W in Pm-3n, dilute Sn solute / ML-DFT-r2SCAN / heat of solution with respect to the pure elemental solute: 1.64 eV
Nb2Ni2O7 in No. 12 / ML-DFT-r2SCAN / static dielectric constant κ: 15.0
In0.3125Al0.6875As0.5P0.5/Al0.0625Ga0.9375As0.875P0.125 heterojunction, (001) orientation, at the in-plane lattice constant of GaAs0.875P0.125 / ML-HSE06 + SOC (remark: this method failed a lab check) / conduction band offset Ec(second layer) − Ec(first layer): 0.03 eV
Sn2Rh5Au2Se4S6 in Cm / ML-DFT-r2SCAN / predicted band gap Eg: 0.00 eV
Ca4Bi2O(001) (I4/mmm) contacted by Pd2Si(11-21) (P-62m) / ML-r2SCAN+rVV10 with HSE06 band edges (remark: this method failed a lab check) / Schottky barrier to the conduction band: 0.78 eV
BaLaAgSeO2 in Cmcm, Sb on Se's site / ML-DFT-HSE06 (remark: further charges may be stable) / transition level ε(0/1-) measured from the VBM: 1.18 eV
Tm4ZnIn3 in R32 / ML-DFT-r2SCAN / intraband plasma frequency: 3.12 eV
BeGeSb2(001) slab in No. 122, from the bulk band edges / ML-DFT-HSE06 / ionization energy: 4.76 eV